Machine-learning estimates for real and hypothetical materials (not first-principles results):

* Zr₀.₅₄Al₀.₂₅Mg₀.₂₁O₁.₆₆₅ glass: ML-r2SCAN+rVV10 (remark: a learned potential made the glass) Young modulus 139 GPa
* non-crystalline B₄Mg₅Ti₂₄Zr₆₇: ML-r2SCAN (remark: a learned potential made the glass; the modulus is about 15% above a fully relaxed glass's) Young modulus 69 GPa